ML estimates (not first-principles results)

Compound, Symmetry, Theory, Formation energy [eV/atom]
Li2ZnGe2O6, No. 20, ML-r²SCAN, -1.96
GeSe, No. 31, ML-r2SCAN+rVV10, -0.19